junction between ZnSTe (31.25% Te) and MgS (substrate: GaP(110)) by ML-HSE06 with spin–orbit coupling (remark: this method failed a lab check) -> valence band lineup (first layer measured from the second layer) 2.01 eV
Ca₃Sc₂O₆ [I4/mmm, #139] by ML-HSE06 with spin-orbit coupling where it matters, over all directions -> electron band mass 1.03 m_0
amorphous W60Zr40 by ML-r2SCAN meta-GGA (remark: a learned potential made the glass; the modulus is about 15% above a fully relaxed glass's) -> E-modulus 124 GPa
BaZrO₃(100)/ScVO₄(101) interface by ML-r2SCAN+rVV10 (remark: this method failed a lab check) -> separation work 1.39 J/m2
BaMn(SO3)2 [P21/c], (010) surface by ML-r2SCAN+U -> γ_surf 0.41 J/m2
NaGaTi₂O₆ [C2/c, #15] by ML-HSE06 hybrid DFT -> electronic dielectric constant 3.50
Cu₂ZnSiS₄(010)/FeSe₂(101) interface by ML-r2SCAN+rVV10 (remark: this method failed a lab check) -> separation work 0.54 J/m2
Y₂BiTe [P6₃/mmc, #194] by ML-r2SCAN+rVV10 -> E_form -1.37 eV per atom
film of Rh(111) on TiSi(110) by ML-r2SCAN+rVV10 (remark: this method failed a lab check) -> ideal work of separation (W_sep) 4.60 J/m2
film of Pt(001) on rutile-structured TiO₂(110) by ML-r2SCAN+rVV10 with HSE06 band edges -> n-SBH 0.69 eV
Ti₂SiO₅ [I4₁/amd, #141] by ML-r2SCAN+U -> predicted electronic band gap 1.38 eV
In(110) deposited on CaSnF₆(112̄0), fit 3 by ML-r2SCAN+rVV10 with HSE06 band edges (remark: this method failed a lab check) -> n-SBH 0.70 eV
non-crystalline Ga–Mg–O–N (37.8 at.% Ga, 5.7 at.% Mg, 44.6 at.% O and 11.9 at.% N) by ML-HSE06 hybrid DFT (remark: a learned potential made the glass) -> predicted E_gap (incl. tail states) 3.34 eV
Hf₂PbO₆ [P1̄, #2] by ML-r2SCAN+rVV10 -> G-modulus 74 GPa
LiRhGe [P4/nmm] by ML-GGA-PBEsol -> G-modulus 40.9 GPa
Sr₂NBr(101̄4)/Na₂PtO₂(001) interface by ML-r2SCAN+rVV10 with HSE06 band edges -> valence band lineup (film measured from the substrate) 0.60 eV
Y₂HfN₂ [P4/mmm, #123] by ML-r2SCAN meta-GGA -> predicted electronic band gap 0.00 eV
PtGe2 [Imma] by ML-GGA-PBEsol -> bulk resistivity at room temperature 27.2 μΩ-cm
amorphous SiO2/HfO2 with an oxide layer of 50% Al and 50% La by ML-r2SCAN meta-GGA (remark: a learned potential made the glass; this method failed a lab check; the HfO2 is largely crystalline) -> gate threshold voltage shift -0.351 V
amorphous Al0.8V0.2O1.7 on 4H-SiC by ML-r2SCAN with hybrid band edges (remark: a learned potential made the glass; this method failed a lab check) -> conduction band lineup (insulator measured from the semiconductor) 0.22 eV
film of crystalline TaZrN₂ on amorphous ZrO₂ by ML-r2SCAN meta-GGA (remark: a learned potential made the glass; this method failed a lab check) -> gate electrode EWF 4.12 eV
junction between ZnMgS (31.25% Zn) and In₀.₂₅Al₀.₀₆₂₅Ga₀.₆₈₇₅P (substrate: Ge(001)) by ML-HSE06 with spin–orbit coupling (remark: this method failed a lab check) -> valence band lineup (first layer measured from the second layer) -1.74 eV
ordered CuIn₀.₅Al₀.₅Te₂ [I4̄2m, #121], N_Te by ML-r2SCAN+rVV10 with HSE06 band edges (remark: further charges may be stable) -> ε(0/-) − Ev 0.02 eV
Ba₄Sb₆O₁₉ [I23, #197], C_Sb by ML-HSE06 hybrid DFT (remark: further charges may be stable) -> ε(+/0) − Ev 0.70 eV
non-crystalline Hf₂₂.₄Y₉.₃Nb₂.₈O₆₅.₆ by ML-r2SCAN+rVV10 (remark: a learned potential made the glass) -> E-modulus 135 GPa
H₂CoAl₃ [P6₃/mmc, #194] by ML-r2SCAN meta-GGA -> predicted electronic band gap 0.00 eV
Ca2Fe3Pb5Se9 [P-1] by ML-r2SCAN+rVV10 -> G-modulus 21.0 GPa
CaPbMo₂O₇ [P2, #3] by ML-GW (G0W0 from r2SCAN) -> predicted electronic band gap 1.37 eV
junction between In₀.₁₂₅Al₀.₄₃₇₅Ga₀.₄₃₇₅As and AlAs (substrate: GaAs(001)) by ML-HSE06 with spin–orbit coupling (remark: this method failed a lab check) -> conduction band lineup (second layer measured from the first layer) -0.19 eV
MgNb₂O₆ [P1, #1] by ML-r2SCAN meta-GGA -> direction-averaged coefficient of linear thermal expansion (CLTE) at 300 K 6.9 ppm/°C
Cr3Si on amorphous HfO2 by ML-r2SCAN meta-GGA (remark: a learned potential made the glass) -> work of separation W_sep without relaxation 2.37 J/m2
a-FeSiBP (atomic ratio Fe:Si:B:P = 76:11:7:6) by ML-r2SCAN meta-GGA (remark: a learned potential made the glass) -> density (d) 7.01 g/cm^3